Machine-learning estimates, not calculations

crystal & functional & remark & result \\
\hline
P6/mmm TaB2(10-12) on F-43m InP(110) & ML-estimated r2SCAN+rVV10 & this method failed a lab check: work of separation & separation work 2.08 J m-2 \\
R-3m SmSI(0001) on P63/m PrBr3(10-10) & ML-estimated r2SCAN+rVV10 & - & separation work 0.21 J m-2 \\
tetragonal Ga$_{2}$Te$_{5}$(121) on a monoclinic HfSe$_{3}$(001) substrate & ML-estimated r2SCAN+rVV10 & - & separation work 0.24 J m-2 \\
cubic Co$_{2}$MnSi(110) on an orthorhombic CoGe$_{2}$(110) substrate & ML-estimated r2SCAN+rVV10 & - & separation work 3.27 J m-2 \\
Pt3Sn(111) on NiGe(011) (MnP structure) & ML-estimated r2SCAN+rVV10 & this method has passed no lab check, and failed one on pairs that react & ideal work of separation (W$_{sep}$) 2.59 J m-2 \\
Pm-3m Ti3AlN(100) on Imma Zn2SnO4(010) [spinel (110)] & ML-estimated r2SCAN+rVV10 & this method failed a lab check: work of separation & separation work 3.69 J m-2 \\
F-43m BP(110) on Cmc21 ZrGeTe4(010) & ML-estimated r2SCAN+rVV10 & - & separation work 0.28 J m-2 \\
fcc Rh(100) on an α-Th(100) substrate & ML-estimated r2SCAN+rVV10 & - & separation work 4.98 J m-2 \\
fcc Rh(110) on a B2 ErMg(100) substrate & ML-estimated r2SCAN+rVV10 & - & separation work 4.87 J m-2 \\
monoclinic Co$_{2}$Al$_{9}$(001) on a cubic KCl(100) substrate & ML-estimated r2SCAN+rVV10 & this method failed a lab check: work of separation & separation work 0.43 J m-2 \\
rhombohedral AlF$_{3}$(10$\bar{1}$4) on a zinc-blende BeTe(110) substrate & ML-estimated r2SCAN+rVV10 & - & separation work 0.76 J m-2 \\
P4/mmm NbIr(100) on Im-3m Na(100) & ML-estimated r2SCAN+rVV10 & - & separation work 1.84 J m-2 \\
Zn(0001) on MoSi2(101) (molybdenum disilicide structure) & ML-estimated r2SCAN+rVV10 & this method has passed no lab check, and failed one on pairs that react & ideal work of separation (W$_{sep}$) 1.91 J m-2 \\
P-4m2 Ga2AsP(100) [zincblende (110)] on Pnma Na2S5(110) & ML-estimated r2SCAN+rVV10 & - & separation work 0.53 J m-2 \\
cubic Ba$_{3}$SnO(110) on a D03 LaMg$_{3}$(100) substrate & ML-estimated r2SCAN+rVV10 & - & separation work 0.93 J m-2 \\
tetragonal K$_{2}$PdCl$_{4}$(201) on a cubic BaZrO$_{3}$(110) substrate & ML-estimated r2SCAN+rVV10 & - & separation work 0.45 J m-2 \\
trigonal CaCd$_{2}$Sb$_{2}$(10$\bar{1}$1) on a TiO$_{2}$(101) [P4$_{2}$/mnm] substrate & ML-estimated r2SCAN+rVV10 & - & separation work 0.8 J m-2 \\
cubic YIr$_{2}$(100) on an orthorhombic MgGeN$_{2}$(010) substrate & ML-estimated r2SCAN+rVV10 & this method failed a lab check: work of separation & separation work 2.7 J m-2 \\
Im-3m Ta(100) on Cmcm TiSi2(021) & ML-estimated r2SCAN+rVV10 & - & separation work 4.28 J m-2 \\
monoclinic Co$_{2}$Al$_{9}$(011) on a hexagonal MoTe$_{2}$(0001) substrate & ML-estimated r2SCAN+rVV10 & this method failed a lab check: work of separation & separation work 0.78 J m-2 \\
cubic AlAs(110) on a monoclinic Cu$_{2}$GeSe$_{3}$(010) substrate & ML-estimated r2SCAN+rVV10 & - & separation work 1.6 J m-2 \\
cubic BN(110) on a defect chalcopyrite ZnAl$_{2}$Te$_{4}$(100) substrate & ML-estimated r2SCAN+rVV10 & - & separation work 0.2 J m-2 \\
Rh(001) deposited on WC-terminated W$_{2}$C(110) (ζ-Fe2N structure) & ML-estimated r2SCAN+rVV10 & this method has passed no lab check, and failed one on pairs that react & ideal work of separation (W$_{sep}$) 5.17 J m-2 \\
orthorhombic NbB(010) on a tetragonal NbP(001) substrate & ML-estimated r2SCAN+rVV10 & - & separation work 4.21 J m-2 \\
Bi(0001) on CdF2(111) (fluorite structure) & ML-estimated r2SCAN+rVV10 & this method failed a lab check: a work of adhesion's change between two substrates & ideal work of separation (W$_{sep}$) 0.41 J m-2 \\
cubic ZnS(110) on a pyrochlore Lu$_{2}$Sn$_{2}$O$_{7}$(110) substrate & ML-estimated r2SCAN+rVV10 & - & separation work 0.9 J m-2 \\
P6/mmm LaGa2(0001) on Fm-3m Ba2MgWO6(111) & ML-estimated r2SCAN+rVV10 & this method failed a lab check: work of separation & separation work 1.7 J m-2 \\
chalcopyrite CuInTe$_{2}$(110) on a hexagonal CdSe(11$\bar{2}$0) substrate & ML-estimated r2SCAN+rVV10 & - & separation work 0.26 J m-2 \\
trigonal Co$_{2}$AlSi$_{2}$(11$\bar{2}$0) on a fcc Pt(111) substrate & ML-estimated r2SCAN+rVV10 & - & separation work 4.25 J m-2 \\
hexagonal CrSb(0001) on a ferroelectric orthorhombic ZrO$_{2}$(100) substrate & ML-estimated r2SCAN+rVV10 & this method failed a lab check: work of separation & separation work 1.56 J m-2 \\
Pbca HfO2(010) on Fm-3m K2Se(110) & ML-estimated r2SCAN+rVV10 & - & separation work 0.89 J m-2 \\
P63mc GaN(10-10) on I4/mcm TlInSe2(100) & ML-estimated r2SCAN+rVV10 & - & separation work 0.55 J m-2 \\